Estimates for ideal, clean interfaces

With ML-predicted r2SCAN+rVV10, we obtain for P3121 Te(10-10) on R-3m NaRhO2(10-14) a work of separation of 0.96 J/m².
Calculations on a film of RbTmS2(10-14) (R-3m) on BaTe3(100) (P-421m) with ML-predicted r2SCAN+rVV10 yield a work of separation of 0.43 J/m².
Calculations on a film of DyH2(111) (Fm-3m) on TiC(100) (Fm-3m) with ML-predicted r2SCAN+rVV10 yield a work of separation of 2.12 J/m².
With ML-predicted r2SCAN+rVV10, we obtain for P213 CoSi(110) on Fm-3m CsF(100) (remark: this method failed a lab check: work of separation) a work of separation of 0.61 J/m².